Surrogate-model predictions for materials that may not exist (not calculations).

| Crystal | Symmetry | Theory | Remark | Result |
|---|---|---|---|---|
| Ca3V2O8 | P-1 | ML-r2SCAN | - | shear modulus 36.7 GPa |
| monoclinic RbUOF4 | #12 | ML-r²SCAN+rVV10 | - | energy of formation -3.64 eV per atom |
| rhombohedral V8Rh | #148 | ML-PBEsol | - | resistivity at 300 K 20.6 μΩ cm |
| monolayer MoS2 on ZrN(100) | - | ML-r²SCAN+rVV10 with HSE06 band edges | this method failed a lab check | electron barrier 0.23 eV |